Values estimated by a neural network for real and hypothetical materials:

ML-r2SCAN with hybrid band edges gives amorphous Zn0.8La0.2O1.1 on InGaAs2 (remark: a learned potential made the glass; this method failed a lab check) a conduction-band offset ΔE<sub>c</sub> (Zn<sub>0.8</sub>La<sub>0.2</sub>O<sub>1.1</sub> relative to InGaAs<sub>2</sub>) of 0.90 eV.